Estimated by a model fitted to DFT

[ML-HSE06] HfZrO4 (space group Pc), Ge_Zr substitution paired with a W_Hf substitution, an ordered alloy (remark: shallow levels aren't counted): transition level for +3/+2 relative to the VBM = 0.35 eV
[ML-HSE06] ZrSiO4 (space group I41/amd), single Hf atom replacing Si with interstitial Zr as its nearest neighbour (remark: shallow levels aren't counted): transition level above valence band (0/-1) = 5.81 eV
[estimated HSE06] bixbyite In2O3, Ga at an O site next to an extra, interstitial F atom (remark: shallow levels aren't counted): energy of the 0/-1 transition above the valence band top = 2.58 eV
[ML-predicted HSE06] monoclinic HfO2 (space group P21/c), interstitial N next to interstitial N (remark: shallow levels aren't counted): transition level above valence band (0/-2) = 3.18 eV
[estimated HSE06] 4H-SiC, interstitial N atom and substitutional Ga on the Si site on neighbouring sites (remark: shallow levels aren't counted): 0/-1 level relative to the VBM = 1.75 eV
[estimated HSE06] cubic BN, C_N substitution beside bromine in place of one nitrogen atom (remark: shallow levels aren't counted): position of the +1/-1 level above the VBM = 5.35 eV
[ML-HSE06] rutile SnO2 (space group P42/mnm), nearest-neighbor pair of an extra, interstitial copper atom and substitutional magnesium on the tin sublattice (remark: shallow levels aren't counted): transition level above valence band (+2/+1) = 0.01 eV
[ML-HSE06] α-quartz GeO2, nearest-neighbor pair of a H atom at an interstitial site and Se substituting for O (remark: shallow levels aren't counted): transition level above valence band (+1/-1) = 4.57 eV
[ML-HSE06] 2H-WSe2, first-neighbour pair formed by the F-on-Se substitution and Re substituting for W (remark: shallow levels aren't counted): 0/-1 level, VBM-referenced = 1.42 eV
[ML-estimated HSE06] wurtzite AlN, Li on Al's site next to interstitial Ni (remark: shallow levels aren't counted): E(+2/+1) − E_VBM = 0.07 eV
[ML-estimated HSE06] monoclinic Ga2O3, P_O-V_O complex (remark: shallow levels aren't counted): +1/-1 charge-state transition energy above the VBM = 3.36 eV
[surrogate HSE06] wurtzite ZnO, Sn_Zn-Sr_Zn complex (remark: shallow levels aren't counted): transition level above valence band (+2/+1) = 2.4 eV
[estimated HSE06] zinc-blende GaSb, complex of the Nb_Ga substitutional defect and the Ga monovacancy at nearest-neighbour separation (remark: shallow levels aren't counted): thermodynamic charge transition level (-2/-3) from the valence band = 0.46 eV
[ML-predicted HSE06] diamond cubic Si (space group Fd-3m), complex of a Cr atom at an interstitial site and interstitial Ni (remark: shallow levels aren't counted): transition level above valence band (+1/0) = 1.06 eV
[ML-HSE06] bixbyite Y2O3, nearest-neighbor pair of a Be atom at an interstitial site and Zn in place of one Y atom (remark: shallow levels aren't counted): transition level above valence band (-1/-3) = 5.51 eV
[ML-HSE06] β-Si3N4, Br_N substitutional defect with one Re atom in place of a host Si atom as its nearest neighbour (remark: shallow levels aren't counted): +3/+2 charge-state transition energy above the VBM = 1.19 eV
[surrogate HSE06] quartz (SiO2) (space group P3221), interstitial fluorine paired with a potassium atom at an interstitial site (remark: shallow levels aren't counted): ε(+1/0) referenced to the valence band edge = 0.93 eV
[ML-estimated HSE06] bulk 2H-WS2, Zn_W-Na_i complex (remark: shallow levels aren't counted): ε(-1/-2) − E_V = 0.76 eV
[estimated HSE06] zinc-blende CdTe (space group F-43m), complex of Mg on the Cd sublattice and As at a site normally held by Te at nearest-neighbour separation (remark: shallow levels aren't counted): transition level above valence band (+1/-1) = 0.25 eV
[ML-HSE06] InGaZnO4 (space group P2/m), As in place of one In atom paired with Ga replacing a Zn atom, an ordered alloy (remark: shallow levels aren't counted): transition level above valence band (+3/+1) = 2.17 eV
[estimated HSE06] alpha-GaN, nearest-neighbor pair of P substituting for N and I substituting for N (remark: shallow levels aren't counted): ε(+2/0) above the valence band maximum = 2.89 eV
[ML-HSE06] Cu2O (space group Pn-3m), Li on the Cu site next to W substituting for Cu (remark: shallow levels aren't counted): transition level for 0/-1 relative to the VBM = 1.99 eV
[ML-estimated HSE06] molybdenite (MoS2) (space group P63/mmc), single Se atom replacing S adjacent to Be occupying one Mo site (remark: shallow levels aren't counted): (-1/-2) level measured from the valence band maximum = 0.61 eV
[surrogate HSE06] zinc-blende InP, 1NN complex of a single O atom replacing P with a single Ga atom replacing In (remark: shallow levels aren't counted): location of ε(+1/0) above the valence band edge = 1.23 eV